# Neural-network predictions for materials that may not exist (not simulated directly)

an ML model of a dielectric-dependent hybrid+SOC run on β-Al₁.₂₅In₀.₅Ga₀.₂₅O₃/β-Ga₁.₇₅In₀.₂₅O₃ heterostructure, strained to β-Al₀.₂₅Ga₁.₇₅O₃ (−201) (remark: this method failed a lab check) finished: conduction-band edge of β-In₀.₂₅Ga₁.₇₅O₃ above that of β-Al₁.₂₅In₀.₅Ga₀.₂₅O₃ = -0.64 eV
ML-r2SCAN+rVV10 run on (210) Ni₄Hf₃S₁₀ surface [Pbca, no. 61], from the bulk band edges finished: E_vac − E_VBM = 5.77 eV